- Ta0.42Ti0.4Nb0.18O2.3 glass: ML-r2SCAN+rVV10 (remark: a learned potential made the glass) density 5.7 g/cm³
- Os/a-HfSiO4 gate stack: ML-DFT (r2SCAN) (remark: a learned potential made the glass; this method failed a lab check) effective work function 4.7 eV
- SrSnO3/LaScO3 heterojunction grown on KTaO3(001): an ML model of a dielectric-dependent hybrid with spin–orbit coupling (remark: this method failed a lab check) electron barrier from the first layer into the second 2.5 eV
- AgMg(110) on orthorhombic perovskite-structured LaScO3(001): ML-r2SCAN+rVV10 with HSE06 band edges electron barrier 1.9 eV
- C5H9NO2 (P-1, no. 2): ML-DFT (r2SCAN) electronic permittivity by r2SCAN 2.4
- B0.95Hf0.05OxNy glass (N/(N+O) = 0.4): ML-r2SCAN+rVV10 (remark: a learned potential made the glass) formation energy -1.9 eV/atom
- zirconium fluoride (ZrF4) (P21/c, no. 14), Al atom occupying a Zr lattice site (Al_Zr): ML-r2SCAN with HSE06 band edges (remark: further charges may be stable) transition level above valence band (0/-1) 2.8 eV
- Cs7TlPb8O12 (cesium thallium lead oxide) (P1, no. 1), (110) surface plane: ML-DFT (r2SCAN) surface energy 0.2 J/m²
- Ni2Ga2Sn intermetallic (P-3m1, no. 164): ML-hybrid DFT (HSE06) predicted band gap 0.0 eV
- LaCd(110) (Pm-3m) deposited on InI(111) (Cmcm), fit 2: ML-r2SCAN+rVV10 (remark: this method failed a lab check) work of separation 1.2 J/m²
- Fe5Al4Ge (iron aluminum germanide) (P4/mmm, no. 123): ML-r2SCAN, quasi-harmonic to first order mean linear thermal expansion at 300 K by r2SCAN 12 10⁻⁶/K
- Pt5AuGa2 intermetallic (Cmmm, no. 65), (111) surface plane: ML-RPBE adsorption energy of COOH by RPBE -0.7 eV
- Be9Hg3P16 (beryllium mercury phosphide) (C2221, no. 20): ML-DFT (r2SCAN) bulk modulus 88 GPa
- CeSi2NiC2 (P2, no. 3): ML-DFT (r2SCAN) resistivity at 300 K 64 μΩ cm
- Si0.48La0.45Y0.07O1.74 glass: ML-DFT (r2SCAN) (remark: a learned potential made the glass) predicted gap with tail states 4.5 eV
- SrIrSi (strontium iridium silicide) (P4/nmm, no. 129): ML-r2SCAN+rVV10 bulk modulus 48 GPa
- C18H17N3O (P-1, no. 2): ML-r2SCAN+rVV10 formation energy -0.1 eV per atom
- Sr3GdO4 (strontium gadolinium oxide) (Pm-3m, no. 221), (110) surface plane: ML-DFT (r2SCAN) surface energy 0.7 J/m²
- N-terminated diamond(110)–V3Si interface: ML-DFT (r2SCAN) interface energy 4.6 J/m²
- CrAlGe (Pnma): ML-DFT (r2SCAN) formation energy 0.0 eV per atom
- beryllium sulphide (BeS) (F-43m, no. 216): ML-r2SCAN+rVV10, quasi-harmonic to first order mean linear thermal expansion at 300 K by r2SCAN 6 10⁻⁶/K
- YSc2Fe9 (R-3m), (0001) surface: ML-RPBE adsorption energy of N by RPBE -1.3 eV
- P63/mmc LaSeF(0001) on F-43m CuBr(110): ML-r2SCAN+rVV10 (remark: this method failed a lab check) work of separation 0.5 J/m²
- HfS2(0001) (P-3m1)/Mg2GeO4(111) (Fd-3m) junction: ML-r2SCAN+rVV10 with HSE06 band edges valence offset (film less substrate) 2.3 eV